Estimated by a model fitted to DFT

With ML-estimated r2SCAN+rVV10, we obtain for the In(101)/K3As(0001) interface (remark: this method failed a lab check: work of separation) a work of separation of 0.7 J/m2.
With ML-estimated r2SCAN+rVV10, we obtain for the Ag(100)/hexagonal Co(0001) interface a work of separation of 2.66 J/m2.
With ML-estimated r2SCAN+rVV10, we obtain for Li(110) in contact with BaO-terminated BaTiO3(001) (remark: this method failed a lab check: a work of adhesion's change between two substrates) a work of separation of 0.52 J/m2.
Calculations on the CaMoO4(001)/HfO2(001) (Pbca) interface with ML-estimated r2SCAN+rVV10 yield a work of separation of 1.57 J/m2.
Calculations on the SiGe(110)/BaCu2O2(001) interface with ML-estimated r2SCAN+rVV10 yield a work of separation of 1.21 J/m2.
With ML-estimated r2SCAN+rVV10, we obtain for Na(110) in contact with WO3(010) (remark: this method failed a lab check: a work of adhesion's change between two substrates) a work of separation of 1.69 J/m2.
Calculations on the TiH2(112)/PbClF(001) interface with ML-estimated r2SCAN+rVV10 (remark: this method failed a lab check: work of separation) yield a work of separation of 0.61 J/m2.
With ML-estimated r2SCAN+rVV10, we obtain for the YSi(010)/YGe3(001) interface a work of separation of 1.83 J/m2.
Calculations on the AuSn(0001)/ErMg(100) interface with ML-estimated r2SCAN+rVV10 yield a work of separation of 3.35 J/m2.
Calculations on Fm-3m Co2FeAl(110) on Fd-3m Si(110) with ML-estimated r2SCAN+rVV10 (remark: this method failed a lab check: work of separation) yield a work of separation of 3.62 J/m2.
With ML-estimated r2SCAN+rVV10, we obtain for the NiB(010)/YB6(110) interface a work of separation of 3.06 J/m2.
Calculations on the Fe3C(110)/BaMg2P2(10-11) interface with ML-estimated r2SCAN+rVV10 (remark: this method failed a lab check: work of separation) yield a work of separation of 1.41 J/m2.
Calculations on P63/mmc WB2(0001) on P6/mmm ScB2(10-11) with ML-estimated r2SCAN+rVV10 yield a work of separation of 4.32 J/m2.
With ML-estimated r2SCAN+rVV10, we obtain for Cmcm TaB(010) on Fm-3m PbSe(100) (remark: this method failed a lab check: work of separation) a work of separation of 2.62 J/m2.
With ML-estimated r2SCAN+rVV10, we obtain for Fm-3m Cu(111) on P63/mmc Ta3AlC2(0001) a work of separation of 4.33 J/m2.
With ML-estimated r2SCAN+rVV10, we obtain for the Hf2Si(001)/InGaSb2(100) [zincblende (110)] interface (remark: this method failed a lab check: work of separation) a work of separation of 2.54 J/m2.
Calculations on the Rh(111)/CdO(100) interface with ML-estimated r2SCAN+rVV10 (remark: this method failed a lab check: work of separation) yield a work of separation of 1.75 J/m2.
Calculations on the Ca2Sn(001)/CaMg2N2(0001) interface with ML-estimated r2SCAN+rVV10 yield a work of separation of 0.91 J/m2.
With ML-estimated r2SCAN+rVV10, we obtain for Co(0001) in contact with TaC(001) (remark: this method has passed no lab check, and failed one on pairs that react) a work of separation of 3.17 J/m2.
With ML-estimated r2SCAN+rVV10, we obtain for I4/mcm Fe2B(001) on P-6m2 MoP(10-10) a work of separation of 4.82 J/m2.
With ML-estimated r2SCAN+rVV10, we obtain for the Sr3Ti2O7(001)/Ge(100) interface a work of separation of 1.55 J/m2.
Calculations on the IrGe(011)/SrCuAs(11-20) interface with ML-estimated r2SCAN+rVV10 (remark: this method failed a lab check: work of separation) yield a work of separation of 1.65 J/m2.
With ML-estimated r2SCAN+rVV10, we obtain for the Ti5Si4(001)/LiI(100) interface (remark: this method failed a lab check: work of separation) a work of separation of 0.7 J/m2.
With ML-estimated r2SCAN+rVV10, we obtain for I41md TaP(101) on Pnma TiB(101) a work of separation of 4.31 J/m2.